Machine-learning estimates, not calculations

| Crystal | Space group | Case | Method | Result |
|---|---|---|---|---|
| hexagonal La2O3 | P-3m1 | W on La's site next to Zr on La's site | ML-hybrid DFT (HSE06) | binding energy (positive if they attract) (W_La(+2) + Zr_La(+1) → W_La–Zr_La(+3)) 0.21 eV |
| alpha-quartz SiO2 | - | (Zr_Si + Fe_i) complex | ML-hybrid DFT (HSE06) | binding energy (positive if they attract) (Fermi level at mid-gap) 0.26 eV |